Compound & Symmetry & Theory & Remark & Result \\
\hline
cubic NiCr3S & Im-3, #204 & ML-PBEsol & - & ρ(300 K) 150 μΩ-cm \\
hexagonal BN(0001) on Li3TaO4(001) & - & ML-r²SCAN+rVV10 & this method failed a lab check & work of separation 0.42 J/m² \\